Estimated by a model fitted to DFT

## monoclinic HfO2 (space group P21/c), Co_i defect immediately neighbouring Lu at a site normally held by Hf
ML-estimated HSE06 results
remark: shallow levels aren't counted
-1/-2 level below the conduction band minimum: 0.38 eV

## α-quartz SiO2, Li at an interstitial site as a nearest neighbour of P occupying one Si site
surrogate HSE06 results
complex binding energy, P_Si(+1) + Li_i(+1) → P_Si–Li_i(+2): -1.33 eV

## Si, defect pair of vanadium at an interstitial site and sodium at an interstitial site
surrogate HSE06 results
binding energy (positive if they attract) (Na_i(+1) + vanadium_i(0) → Na_i–vanadium_i(+1)): 0.34 eV

## LaAlO3 (space group R-3c), Ca interstitial, q = +2, rhombohedral
ML-estimated HSE06 results
diffusion barrier: 1.54 eV

## 4H-SiC, first-neighbour pair formed by substitutional Zn on the C site and B occupying one C site
ML-predicted HSE06 results
binding energy in the neutral charge state: 1.29 eV

## bulk 2H-WS2, Ga_int(+1)
surrogate HSE06 results
migration energy: 1.2 eV

## SnO2, N in interstitial configuration carrying total charge +5, rutile
estimated r2SCAN results
migration barrier: 1.13 eV

## wurtzite GaN, iron in place of one gallium atom next to an extra, interstitial gallium atom
ML-HSE06 results
remark: shallow levels aren't counted
E(+3/+2) − E_VBM: 0.6 eV

## sapphire (Al2O3), nearest-neighbour pair of one C atom in place of a host Al atom and substitutional Fe on the Al site
estimated HSE06 results
remark: shallow levels aren't counted
E_C − ε(-1/-2): 2.97 eV

## β-Si3N4 (space group P63/m), Ge substituting for Si beside Fe at a Si site
ML-predicted HSE06 results
binding energy of the complex formed via Fe_Si(-1) + Ge_Si(0) → Fe_Si–Ge_Si(-1): -0.03 eV

## HfZrO4, As atom at an interstitial site carrying total charge +3, ordered ferroelectric
ML-predicted r2SCAN results
migration barrier: 2.1 eV

## zinc-blende GaAs, Fe at an interstitial site immediately neighbouring C at a site normally held by As
ML-estimated HSE06 results
binding energy (positive if they attract) (between neutral defects): 1.29 eV

## InGaZnO4 (space group P2/m), B occupying one Zn site adjacent to substitutional La on the Ga site, an ordered alloy
estimated HSE06 results
remark: shallow levels aren't counted
E(+2/+1) − E_VBM: 0.23 eV

## cubic Y2O3, Be on Y's site next to interstitial C
surrogate HSE06 results
remark: shallow levels aren't counted
charge transition level (-2/-3) below the conduction band minimum: 1.2 eV

## C (space group Fd-3m), I atom at an interstitial site, q = 0, diamond-cubic
ML-estimated HSE06 results
migration barrier: 4.58 eV

## LiTaO3 (space group R3c), As on interstitial sites [-1], rhombohedral
ML-estimated HSE06 results
activation energy for migration: 0.78 eV

## BN (space group P63/mmc), Cd interstitial in the +2 charge state, hexagonal
surrogate r2SCAN results
hopping barrier for long-range diffusion: 0.31 eV

## zinc-blende SiGe, interstitial Be atom adjacent to a single Ni atom replacing Ge, an ordered alloy
ML-estimated HSE06 results
remark: shallow levels aren't counted
+1/0 thermodynamic level (from VBM): 0.14 eV

## GaP, interstitial C atom in the -2 charge state, zinc-blende
ML-estimated HSE06 results
energy barrier for diffusion (excluding formation): 1.18 eV

## 2H-MoS2 (space group P63/mmc), nearest-neighbor pair of a missing Mo atom and a Ga atom occupying a Mo site
ML-HSE06 results
pair binding energy (Ga_Mo(-1) + v_Mo(-1) → Ga_Mo–v_Mo(-2)): 0.77 eV

## rutile GeO2, W on the Ge sublattice and a single Si atom replacing Ge side by side
estimated HSE06 results
binding energy (positive if they attract) (Si_Ge(0) + W_Ge(+1) → Si_Ge–W_Ge(+1)): 0.09 eV

## zinc-blende AlAs, F on As's site next to O on As's site
ML-predicted HSE06 results
remark: shallow levels aren't counted
transition level below conduction band (+3/+2): 1.62 eV

## TiO2 (space group P42/mnm), Fe migration by the vacancy mechanism, rutile, on Ti's site, paired with a vacancy of Ti, charge -3
surrogate r2SCAN results
migration barrier: 1.82 eV

## cuprite (Cu2O), 1NN complex of a single Sn atom replacing Cu with Sr occupying one Cu site
ML-HSE06 results
fixed-charge binding energy for Sn_Cu(+1) + Sr_Cu(+1) → Sn_Cu–Sr_Cu(+2): -0.32 eV

## β-Ga2O3, Sc on Ga's site next to interstitial Co
ML-predicted HSE06 results
binding energy of the +2 complex: 0.01 eV

## bulk 2H-WSe2, Au_i, q = +1
surrogate r2SCAN results
hopping barrier for long-range diffusion: 0.81 eV

## bixbyite Sc2O3, C interstitial beside Hf substituting for Sc
ML-predicted HSE06 results
remark: shallow levels aren't counted
(-2/-3) level measured from the valence band maximum: 5.62 eV

## baddeleyite (ZrO2), nearest-neighbour configuration of W on the Zr sublattice and interstitial H
ML-HSE06 results
binding energy (positive if they attract) (W_Zr(-1) + H_i(-1) → W_Zr–H_i(-2)): 0.04 eV

## In2O3 (space group Ia-3), Ti migration by the interstitial mechanism, bixbyite, charge +2
ML-r2SCAN results
long-range migration barrier: 1.67 eV

## wurtzite ZnO, Mg at a site normally held by Zn and an interstitial Cr atom side by side
ML-predicted HSE06 results
binding energy (positive if they attract) (Fermi level at the valence band's top): -0.02 eV

## wurtzite AlN, W occupying one Al site and the Ga-on-Al substitution side by side
ML-predicted HSE06 results
binding energy with the Fermi level at mid-gap: -0.04 eV